Surrogate-model predictions

formula	space group	system	functional	remark	result
bixbyite indium oxide	Ia-3, no. 206	vacancy–Co defect pair (V<sub>In</sub>–Co<sub>i</sub>)	ML-hybrid DFT (HSE06)	shallow levels aren't counted	ε(2+/+) − E<sub>v</sub> 1.06 eV
rhombohedral lanthanum aluminate	-	As–vacancy defect pair (As<sub>O</sub>–V<sub>La</sub>)	ML-hybrid DFT (HSE06)	shallow levels aren't counted	ε(4+/2+) − E<sub>v</sub> 1.21 eV
4H-silicon carbide	P6<sub>3</sub>mc, no. 186	Ca–Cu defect pair (Ca<sub>C</sub>–Cu<sub>i</sub>)	ML-estimated hybrid DFT (HSE06)	shallow levels aren't counted	ε(3+/2+) − E<sub>v</sub> 0.26 eV
baddeleyite (zirconia)	-	vacancy–Co defect pair (V<sub>Zr</sub>–Co<sub>i</sub>)	ML-estimated hybrid DFT (HSE06)	shallow levels aren't counted	ε(2+/+) − E<sub>v</sub> 1.03 eV
cubic diamond (carbon)	-	Bi–Ni defect pair (Bi<sub>C</sub>–Ni<sub>i</sub>)	ML-hybrid DFT (HSE06)	shallow levels aren't counted	ε(+/0) − E<sub>v</sub> 2.61 eV
gallium nitride (GaN)	-	Ga–N defect pair (Ga<sub>i</sub>–N<sub>i</sub>)	ML-hybrid DFT (HSE06)	shallow levels aren't counted	ε(2+/0) − E<sub>v</sub> 2.44 eV
HZO (HfZrO<sub>4</sub>)	Pc, no. 7	Ca–Cd defect pair (Ca<sub>Hf</sub>–Cd<sub>Hf</sub>), chemically ordered alloy	surrogate hybrid DFT (HSE06)	shallow levels aren't counted	ε(0/−) − E<sub>v</sub> 1.01 eV
gallium arsenide (GaAs)	-	C–Ga defect pair (C<sub>As</sub>–Ga<sub>As</sub>)	surrogate hybrid DFT (HSE06)	shallow levels aren't counted	ε(−/2−) − E<sub>v</sub> 0.78 eV
monoclinic gallium oxide	-	F–Co defect pair (F<sub>O</sub>–Co<sub>i</sub>)	surrogate hybrid DFT (HSE06)	shallow levels aren't counted	ε(3+/2+) − E<sub>v</sub> 2.07 eV
monoclinic hafnium oxide	P2<sub>1</sub>/c, no. 14	Be–Y defect pair (Be<sub>Hf</sub>–Y<sub>Hf</sub>)	estimated hybrid DFT (HSE06)	shallow levels aren't counted	ε(−/3−) − E<sub>v</sub> 1.92 eV
molybdenite (molybdenum disulfide)	P6<sub>3</sub>/mmc, no. 194	B–Nb defect pair (B<sub>Mo</sub>–Nb<sub>Mo</sub>)	ML-hybrid DFT (HSE06)	shallow levels aren't counted	ε(2−/3−) − E<sub>v</sub> 1.1 eV
zircon-type hafnium silicate	-	Al–Lu defect pair (Al<sub>Si</sub>–Lu<sub>Si</sub>)	ML-hybrid DFT (HSE06)	shallow levels aren't counted	ε(+/0) − E<sub>v</sub> 0.56 eV
zinc oxide (ZnO)	-	Fe–K defect pair (Fe<sub>Zn</sub>–K<sub>i</sub>)	surrogate hybrid DFT (HSE06)	shallow levels aren't counted	ε(2+/+) − E<sub>v</sub> 1.22 eV
rutile germanium dioxide	P4<sub>2</sub>/mnm, no. 136	Al–Cu defect pair (Al<sub>Ge</sub>–Cu<sub>Ge</sub>)	ML-hybrid DFT (HSE06)	shallow levels aren't counted	ε(−/2−) − E<sub>v</sub> 1.26 eV
alpha-quartz silica	P3<sub>2</sub>21, no. 154	Te–Li defect pair (Te<sub>O</sub>–Li<sub>i</sub>)	ML-hybrid DFT (HSE06)	shallow levels aren't counted	ε(+/−) − E<sub>v</sub> 6.05 eV
beta-Si3N4	P63/m	Se on N's site next to Sn on Si's site	estimated hybrid DFT (HSE06)	shallow levels aren't counted	ε(+/−) − E<sub>v</sub> 3.19 eV